Values estimated by a neural network for real and hypothetical materials (not simulated directly)

ML-DFT-r2SCAN run on amorphous SiO2/HfO2 with a mixed-oxide dipole layer (75% Lu, 25% Yb) (remark: a learned potential made the glass; this method failed a lab check; the HfO2 is largely crystalline) finished: V_t shift = -0.256 V
ML-DFT-r2SCAN run on amorphous SiO2/HfO2 with a mixed-oxide dipole layer (75% Na, 25% Tc) (remark: a learned potential made the glass; this method failed a lab check; the HfO2 is largely crystalline) finished: V_t shift = -1.316 V